A fitted model's guesses for possibly hypothetical materials

ML-r2SCAN+rVV10 run on CuPd(110) bonded to MoSi2(110) (remark: this method failed a lab check) finished: W_sep = 3.81 J/m2
ML-r2SCAN+U run on monoclinic MgP4O11 (P2_1/c) finished: hole effective mass = 11.8 m_e
ML-r²SCAN run on Ba3Ta on amorphous SiO2 (remark: a learned potential made the glass; this method failed a lab check) finished: effective work function (EWF) = 2.80 eV
ML-r2SCAN+rVV10 with HSE06 band edges run on orthorhombic TaSbO4F2 (Pnma), native Ta interstitial, defect formation energy minimized over growth conditions (remark: further charges may be stable) finished: midgap formation energy = 1.53 eV
ML-r2SCAN+rVV10 with HSE06 band edges run on Ni(111) bonded to LaScO3(100) finished: Ec − EF at the interface = 2.43 eV
ML-r2SCAN+rVV10 run on Fm-3m Ca(110) on P-4m2 AlGaAs2(100) [zincblende (110)] (remark: this method failed a lab check) finished: W_sep = 1.79 J/m2
ML-GGA-PBEsol run on rhombohedral Sc2Mo3Zn14 (R-3m) finished: E_f = -0.14 eV per atom
ML-r²SCAN run on film of VCd on a-HfO2 (remark: a learned potential made the glass; this method failed a lab check) finished: effective work function (EWF) = 3.72 eV
ML-HSE06+SOC run on SiGe (Ge content 28.125%)/Ge heterostructure on Si(001) (remark: this method failed a lab check) finished: barrier height for holes going from Si0.71875Ge0.28125 to Ge = -0.77 eV
ML-r2SCAN+rVV10 run on Ag4BiH2C4S4Cl2 (P21/c) finished: hole effective mass = 1.61 m_e
ML-r²SCAN run on Ti2Ta3B6 (Cmmm) finished: E_f = -0.95 eV per atom
ML-r²SCAN run on orthorhombic PtAu2 (Cmcm), (130) facet finished: work function Φ = 5.40 eV
ML-r²SCAN run on Ir in Ru at 850 K finished: intergranular segregation free energy = -0.15 eV
ML-DFT-LDA run on orthorhombic CrSi3Ni2Pt6 (Pmmm), (012) facet finished: specific surface energy = 2.11 J/m2
ML-r²SCAN run on a-(TeO2)0.88(ZrO2)0.12 (remark: a learned potential made the glass) finished: static relative permittivity = 22.0
an ML model of a dielectric-dependent hybrid+SOC run on PbTiO3/K0.5Ag0.5TaO3 on GdScO3(001) (remark: this method failed a lab check) finished: barrier height for holes going from PbTiO3 to K0.5Ag0.5TaO3 = 0.91 eV
an ML model of a dielectric-dependent hybrid+SOC run on SrTiO3/BaSnO3 heterostructure on SrTiO3(001) (remark: this method failed a lab check) finished: barrier height for electrons going from SrTiO3 to BaSnO3 = -0.58 eV
ML-r2SCAN+rVV10 run on body-centered tetragonal In(001)/cubic CoSi2(111) stack (remark: this method failed a lab check) finished: W_sep = 1.67 J/m2
ML-r2SCAN with HSE06 band edges run on tetragonal ZnGa2SiO6 (P4/nmm), native O interstitial (remark: further charges may be stable) finished: E(0/+1) - E_VBM = 1.34 eV
ML-r2SCAN+rVV10 run on amorphous K70Al20Si7Zr3 oxide (remark: a learned potential made the glass) finished: E-modulus = 36.8 GPa
ML-r²SCAN run on Sc2MoC3 (P-3m1) finished: shear modulus G = 157 GPa
ML-r2SCAN+rVV10 run on RuAl(110) bonded to Nb2O5(100) (remark: this method failed a lab check) finished: W_sep = 1.46 J/m2
ML-r2SCAN with HSE06 band edges run on Y2In on AlGaN2(10-10) (remark: this method failed a lab check) finished: Ec − EF at the interface = 1.82 eV
ML-r2SCAN+rVV10 run on amorphous Sn47In35Hf18 oxide (remark: a learned potential made the glass) finished: E-modulus = 124 GPa
ML-r²SCAN run on Hf5Ga3 on an AlGaAs2(110) substrate finished: interfacial energy = 0.33 J/m2
ML-HSE run on Ag3In(IO3)6 (P-1) finished: ion-clamped dielectric constant = 3.97
an ML model of a dielectric-dependent hybrid+SOC run on Sr0.5Ca0.5ZrO3/Ba0.5Sr0.5HfO3 heterostructure on Ba0.5Sr0.5HfO3(001) (remark: this method failed a lab check) finished: barrier height for electrons going from Sr0.5Ca0.5ZrO3 to Ba0.5Sr0.5HfO3 = 0.10 eV
ML-r²SCAN run on hexagonal MoCrGaC (P-6m2), (10-10) facet finished: work function Φ = 4.33 eV
an ML model of a dielectric-dependent hybrid+SOC run on LaScO3/BaTiO3 heterostructure on KTaO3(001) (remark: this method failed a lab check) finished: barrier height for electrons going from LaScO3 to BaTiO3 = -2.83 eV
ML-r²SCAN run on Sb-doped Cu at 650 K finished: intergranular segregation free energy = -0.72 eV
ML-r²SCAN run on tetragonal Ta4Pt5Ru (P4/mmm) finished: shear modulus G = 125 GPa
ML-r2SCAN+rVV10 with HSE06 band edges run on monoclinic BiAcTe3 (P2/m), Te-on-Bi antisite defect, defect formation energy minimized over growth conditions (remark: further charges may be stable) finished: midgap formation energy = 1.08 eV